Estimated by a model fitted to DFT

crystal  theory  remark  work of separation [J/m²]
cubic HfRu(110)/orthorhombic Ti₆Ge₅(110) interface  ML-estimated r2SCAN+rVV10  -  3.62
cubic Ca(110)/orthorhombic RuB₂(110) interface  ML-estimated r2SCAN+rVV10  -  2.72
cubic Sc₃InN(110)/β-Ba₂TiO₄(10-1) interface  ML-estimated r2SCAN+rVV10  this method failed a lab check: work of separation  1.85
cubic ScAl₃(110)/rhombohedral Ni₃Se₂(11-20) interface  ML-estimated r2SCAN+rVV10  -  3.62
P63mc GaN(10-10) on R-3c LaAlO3(01-12)  ML-estimated r2SCAN+rVV10  -  1.32
tetragonal BaTe₃(101)/orthorhombic BaCl₂(001) interface  ML-estimated r2SCAN+rVV10  -  0.51
tetragonal HfSiS(001)/cubic YPd₃(111) interface  ML-estimated r2SCAN+rVV10  -  1.39
β′-TaRu(111)/rhombohedral InF₃(10-11) interface  ML-estimated r2SCAN+rVV10  this method failed a lab check: work of separation  2.77
monoclinic Cu₂SiSe₃(010)/tetragonal CuGaS₂(110) interface  ML-estimated r2SCAN+rVV10  -  1.17
F-43m GaP(110) on P-4m2 AlGaAs2(100) [zincblende (110)]  ML-estimated r2SCAN+rVV10  -  2.06
cubic KCl(100)/tetragonal MgF₂(100) interface  ML-estimated r2SCAN+rVV10  -  0.27
I41md NbP(101) on Pm-3m MgAu(100)  ML-estimated r2SCAN+rVV10  -  2.42
orthorhombic PdGe(011)/hexagonal WC(10-10) interface  ML-estimated r2SCAN+rVV10  -  2.15
fcc Cu(100)/spinel MgSc₂S₄(100) interface  ML-estimated r2SCAN+rVV10  this method failed a lab check: work of separation  1.19
trigonal Ti₂O(0001)/orthorhombic V₂B₃(010) interface  ML-estimated r2SCAN+rVV10  -  5.04
cubic Co₂MnSi(110)/hexagonal PtSn(10-11) interface  ML-estimated r2SCAN+rVV10  -  2.89
cubic TmAu(110)/cubic BaSnO₃(100) interface  ML-estimated r2SCAN+rVV10  this method failed a lab check: work of separation  2.92
trigonal Co₂AlSi₂(11-20)/bcc K(110) interface  ML-estimated r2SCAN+rVV10  -  1.12
Pm-3m ScAl3(100) on P63/mcm Zr5Ge3(10-10)  ML-estimated r2SCAN+rVV10  -  3.12
fcc Pd(111)/trigonal CaCd₂Sb₂(10-11) interface  ML-estimated r2SCAN+rVV10  this method failed a lab check: work of separation  2.32
cubic LuMg(100)/tetragonal Ba₂Nb₅O₉(001) interface  ML-estimated r2SCAN+rVV10  -  2.44
cubic La(100)/orthorhombic Bi₂GeO₅(100) interface  ML-estimated r2SCAN+rVV10  this method failed a lab check: work of separation  3.51
PbFCl-type CaHBr(001)/cubic SrTiO₃(110) interface  ML-estimated r2SCAN+rVV10  -  0.33
tetragonal V₅Si₃(101)/oP₁₀-CrB₄(001) interface  ML-estimated r2SCAN+rVV10  -  4.91
hexagonal AuSn(10-11)/fcc Ag(110) interface  ML-estimated r2SCAN+rVV10  -  1.89
P63/mmc Ti(10-10) on Pbcn AlTaO4(010)  ML-estimated r2SCAN+rVV10  this method failed a lab check: work of separation  2.83
P63/mmc Sr(10-11) on P-62m SrAs(10-10)  ML-estimated r2SCAN+rVV10  this method failed a lab check: work of separation  1.15
cubic CaSe(100)/MoSi2-type OsAl₂(001) interface  ML-estimated r2SCAN+rVV10  -  0.73
cubic AlAs(110)/cubic AgCl(110) interface  ML-estimated r2SCAN+rVV10  -  1.3
tetragonal Ga₂AsP(100) [zincblende (110)]/cubic Rb₂Se(110) interface  ML-estimated r2SCAN+rVV10  -  0.71
marcasite-type NiSb₂(101)/tetragonal Hf₂Si(001) interface  ML-estimated r2SCAN+rVV10  -  3.53
antifluorite Na₂O(110)/tetragonal SnO₂(110) interface  ML-estimated r2SCAN+rVV10  -  1.43